Estimated by a model fitted to DFT

## Hf(0001)/ScPO4(100) interface
ML-predicted r²SCAN+rVV10 results
remark: this method failed a lab check: a work of adhesion's change between two substrates
W_sep: 1.3 J m⁻²

## Pm-3m MgAg(100) on R-3m PtCoO2(0001)
ML-predicted r²SCAN+rVV10 results
W_sep: 4.6 J m⁻²

## film of Immm V3B4(001) on Fm-3m Au(111)
ML-predicted r²SCAN+rVV10 results
W_sep: 3.5 J m⁻²

## film of I41/amd YSi2(001) on P42/mnm FeGa3(001)
ML-predicted r²SCAN+rVV10 results
remark: this method failed a lab check: work of separation
W_sep: 2.2 J m⁻²

## film of Fm-3m Cu(110) on Pm-3m K3AuO(110)
ML-predicted r²SCAN+rVV10 results
remark: this method failed a lab check: work of separation
W_sep: 1.2 J m⁻²

## film of Fd-3m HfW2(110) on Fm-3m CoSi2(110)
ML-predicted r²SCAN+rVV10 results
W_sep: 5.3 J m⁻²

## film of Pbam Bi2Al4O9(010) on Pm-3m KZnF3(110)
ML-predicted r²SCAN+rVV10 results
W_sep: 0.3 J m⁻²

## film of Pm-3n V3Ge(110) on P6422 TaSi2(10-10)
ML-predicted r²SCAN+rVV10 results
W_sep: 5.7 J m⁻²

## film of Pnma SrRuO3(010) on Pmmn RuB2(001)
ML-predicted r²SCAN+rVV10 results
W_sep: 2.7 J m⁻²

## film of Im-3m Na(100) on Fm-3m LaSe(100)
ML-predicted r²SCAN+rVV10 results
W_sep: 0.5 J m⁻²

## film of Ccce AuSn4(001) on F-43m AlSb(110)
ML-predicted r²SCAN+rVV10 results
remark: this method failed a lab check: work of separation
W_sep: 0.7 J m⁻²

## film of P4/mmm CoPt(001) on Cmc21 HfGeTe4(010)
ML-predicted r²SCAN+rVV10 results
remark: this method failed a lab check: work of separation
W_sep: 2.1 J m⁻²

## film of P-3m1 BaMg2As2(0001) on R-3m B(10-11)
ML-predicted r²SCAN+rVV10 results
W_sep: 1.7 J m⁻²

## film of R-3m B13C2(01-12) on Im-3m W(110)
ML-predicted r²SCAN+rVV10 results
W_sep: 5.3 J m⁻²

## film of P63/mcm Ta5N6(10-10) on P4132 Ta3Al2C(100)
ML-predicted r²SCAN+rVV10 results
W_sep: 4.2 J m⁻²

## R-3m Sb(0001) on P-3m1 La2O3(01-11)
ML-predicted r²SCAN+rVV10 results
remark: this method failed a lab check: work of separation
W_sep: 0.4 J m⁻²

## film of Pnna SnWO4(010) on P-3m1 Ba3MgNb2O9(0001)
ML-predicted r²SCAN+rVV10 results
W_sep: 1.1 J m⁻²

## film of I4/m Ti4O5(001) on Pnnm FeP2(010)
ML-predicted r²SCAN+rVV10 results
remark: this method failed a lab check: work of separation
W_sep: 2.1 J m⁻²

## I4/mcm W2B(001) on I4/mmm Sr2ZnN2(001)
ML-predicted r²SCAN+rVV10 results
remark: this method failed a lab check: work of separation
W_sep: 2.3 J m⁻²

## film of P21/c NdS2(010) on R-3m Ba2NF(10-14)
ML-predicted r²SCAN+rVV10 results
W_sep: 1.2 J m⁻²

## film of P3m1 CuScS2(11-20) on F-43m CdTe(110)
ML-predicted r²SCAN+rVV10 results
W_sep: 0.6 J m⁻²

## film of C2/m Nb6C5(11-1) on Pnnm CuSe2(010)
ML-predicted r²SCAN+rVV10 results
W_sep: 3.1 J m⁻²

## film of R-3m PdCoO2(01-12) on Pm-3m SrTl(110)
ML-predicted r²SCAN+rVV10 results
W_sep: 2 J m⁻²

## R-3m MgCN2(01-12) on P42/mbc SeO2(100)
ML-predicted r²SCAN+rVV10 results
W_sep: 0.5 J m⁻²